| Compound | Space group | Method | Imaginary part of the interband dielectric function at 1 eV |
|---|---|---|---|
| Ba3Re2Si4 | I-4, No. 82 | ML-r2SCAN | 18.7 |
| Pd8Au2In3 | Cmmm | ML-r2SCAN | 35.4 |
| Ti4CuIn3 | P4/mmm, No. 123 | ML-r2SCAN | 30.5 |
| CaMoCo3 | P21/m, No. 11 | ML-r2SCAN | 35.1 |
| Mn2Fe8As | Imm2 | ML-r2SCAN | 39.3 |
| TeNi6Ba | P-6m2 | ML-r2SCAN | 33.8 |
| SbSe4 | P4/mcc | ML-r²SCAN+rVV10 | 12.6 |
| Zr3SnMo3Pt3 | P-6m2, No. 187 | ML-r2SCAN | 38.4 |
| MoMn4Ru | F-43m, No. 216 | ML-r2SCAN | 52.8 |
| LaIrIn5 | P4/mmm, No. 123 | ML-r2SCAN | 29.3 |
| Li2Ta3Sn3Ge | R-3m, No. 166 | ML-r2SCAN | 24.5 |
| Ca2Cu4GaAs3 | P-4m2, No. 115 | ML-r2SCAN | 19.1 |
| ZrPt3As | I4mm, No. 107 | ML-r2SCAN | 29.2 |
| GdPdTe | P63/mmc, No. 194 | ML-r2SCAN | 6.3 |
| LaSc6SiGe4Ir5 | I4mm, No. 107 | ML-r2SCAN | 21.5 |
| InCuAl3 | Pnma | ML-r2SCAN | 79 |